Estimated by a model fitted to DFT

crystal & method & remark & interfacial work of separation [J/m²] \\
\hline
C15 NdPt$_{2}$ (110) on rock-salt KH (110) & ML-predicted r²SCAN+rVV10 & this method failed a lab check: work of separation & 1.32 \\
B2 ErMg (111) on tetragonal TiH$_{2}$ (101) & ML-predicted r²SCAN+rVV10 & - & 2.09 \\
cubic HoTl (100) on rock-salt PaN (100) & ML-predicted r²SCAN+rVV10 & - & 2.25 \\
orthorhombic PdGe (111) on AlB2-type YSi$_{2}$ (11-20) & ML-predicted r²SCAN+rVV10 & - & 2.1 \\
P4/mmm BaNb7O9(001) on Fdd2 Y3Ge5(001) & ML-predicted r²SCAN+rVV10 & - & 0.98 \\
C49 ZrSi$_{2}$ (001) on orthorhombic As$_{2}$SO$_{6}$ (001) & ML-predicted r²SCAN+rVV10 & this method failed a lab check: work of separation & 1.01 \\
C15 YRh$_{2}$ (100) on tetragonal RbAlF$_{4}$ (001) & ML-predicted r²SCAN+rVV10 & this method failed a lab check: work of separation & 0.45 \\
cubic LuPd (100) on tetragonal Ba$_{3}$SiO$_{5}$ (001) & ML-predicted r²SCAN+rVV10 & this method failed a lab check: work of separation & 1.28 \\